Estimates for ideal, clean interfaces

We ran surrogate r²SCAN+rVV10 on Fm-3m ErSb(100) covered by P-3m1 Ni2In3(01-11) and found that its work of separation W_sep is 1.26 J/m².

We ran surrogate r²SCAN+rVV10 on P4_2/mnm MgF2(110) covered by I4_1/amd MoB(001) (remark: this method failed a lab check: work of separation) and found that its work of separation W_sep is 0.8 J/m².

When I4/mmm Pt2Si(112) covered by Pa-3 PdAs2(100) is calculated with surrogate r²SCAN+rVV10, the work of separation W_sep is 1.94 J/m².

When Pmmn Cu3Ge(001) covered by Pmmn Cu3Al(001) is calculated with surrogate r²SCAN+rVV10, the work of separation W_sep is 3.05 J/m².

When the Ta2O5(110)/La(111) interface is calculated with surrogate r²SCAN+rVV10 (remark: this method failed a lab check: a work of adhesion's change between two substrates), the work of separation W_sep is 2.43 J/m².

When P4_2/mnm MnF2(100) covered by Pm-3m MgPd(100) is calculated with surrogate r²SCAN+rVV10 (remark: this method failed a lab check: work of separation), the work of separation W_sep is 1.28 J/m².

When F-43m NbRuSb(100) covered by P4/nmm BaHCl(001) is calculated with surrogate r²SCAN+rVV10, the work of separation W_sep is 0.84 J/m².

When Fm-3m MgO(100) on I-4 ZnIn2Se4(100) is calculated with surrogate r²SCAN+rVV10, the work of separation W_sep is 0.19 J/m².

We ran surrogate r²SCAN+rVV10 on I-43m Li3NbO4(100) covered by Pm-3m PdCu3(100) (remark: this method failed a lab check: work of separation) and found that its work of separation W_sep is 0.8 J/m².

We ran surrogate r²SCAN+rVV10 on Im-3m W(100) covered by P6_3/mmc Ti2GaN(0001) and found that its work of separation W_sep is 5.02 J/m².

When R-3m Pt2Te3(0001) on I4/mcm Hf2Si(211) is calculated with surrogate r²SCAN+rVV10, the work of separation W_sep is 1.63 J/m².

We ran surrogate r²SCAN+rVV10 on I4/mmm Ba2ZrS4(001) covered by Fm-3m Ni(111) (remark: this method failed a lab check: work of separation) and found that its work of separation W_sep is 1.37 J/m².